# Learned estimates of DFT results for possibly hypothetical materials (not simulated directly)

crystal  symmetry  case  functional  electron band mass [m_e]
La2Mg2Sb2PbS4  R3m  -  ML-r2SCAN+rVV10  0.4
MgSiTeO6  P-31c  -  ML-r²SCAN  0.5
NpCu₂K₂S₄  C2/m  -  ML-r2SCAN+rVV10  5
H₆N₃O₅F  P-1  -  ML-r2SCAN+rVV10  10
C4H14F5O2Sc  Ibam  -  ML-r2SCAN+rVV10  12
SnP2O6  R-3  -  ML-r²SCAN  1.3
C₉H₁₀EuNO₁₂  P-1  -  ML-r²SCAN  27
LiTiTeCl3  P-31m  carriers: electrons  ML-HSE06 with spin-orbit coupling where it matters, over all directions  1.5
VTlSeO₆  P-1  -  ML-r²SCAN  3
Sc₃CaSr₂F₁₅  C2/c  -  ML-r2SCAN+U  18
C₁₀F₁₂N₆O  C2/c  -  ML-r2SCAN+rVV10  7
Cr₃P₄O₁₄  P-1  -  ML-r2SCAN+U  6
BiMnNbO6  P312  -  ML-r2SCAN+U  1.6
SiP₆  C2  -  ML-r²SCAN  0.5
WBa₂O₃F₄  Cc  -  ML-r²SCAN  4
Sn₂AlLuAs₂O₈  R3  -  ML-r2SCAN+rVV10  1.0